Provenance: each value below was estimated by a machine-learned model emulating the named method, and none was calculated or measured. Some random noise has been added.

Estimated pair binding energy for a complex of Ni substituting for Ga and the S-on-As substitution at nearest-neighbour separation in In0.5Ga0.5As, with In and Ga in alternate (001) planes (the real alloy is mostly random) (remark: all defects neutral) (ML-estimated HSE06): 0.67 eV.
For an extra Ta atom between lattice sites next to Sc at a site normally held by Ca in fluorite CaF2, the neutral-pair binding energy at the ML-estimated HSE06 level of theory is 0.3 eV.
ML-estimated HSE06 | bulk 2H-MoS2 in which a vacant Mo site has captured Al at an interstitial site | pair stabilization energy (energy saved by combining two neutral defects into a neutral complex) | 4.5 eV
In this work, the binding energy (neutral pair relative to its separate neutral parts, positive if bound) for the Cd vacancy and the Li interstitial in adjacent positions in the zinc-blende CdTe lattice at the ML-estimated HSE06 level is 2.6 eV.
ML-estimated HSE06 neutral binding energy (referenced to the two isolated neutral defects, positive if pairing is favoured) for a pair of adjacent defects in crystalline InGaZnO4, with Ga and Zn ordered in rows comprising the O monovacancy and the Co_i defect: 0.68 eV.
Method: ML-estimated HSE06; property: neutral complex binding energy; structure: S at an interstitial site in the first coordination shell of a single Cd atom replacing W in bulk 2H-WS2; value: 1.24 eV.
Method: ML-estimated HSE06; property: neutral-state binding energy; structure: a complex of Li substituting for Hf and one Ru atom in an interstitial position at nearest-neighbour separation in monoclinic HfO2; value: 6.3 eV.
Going by ML-estimated HSE06, the binding energy (neutral pair relative to its separate neutral parts, positive if bound) for Sb on the Te sublattice paired with S on the Te sublattice at nearest-neighbour distance in CdTe (F-43m) should be 0.3 eV.
Method: ML-estimated HSE06; property: pair binding strength (energy by which the neutral pair lies below its separate neutral constituents); structure: an interstitial H atom and O occupying one Se site in adjacent positions in the ZnSe (F-43m) lattice; value: 2.16 eV.
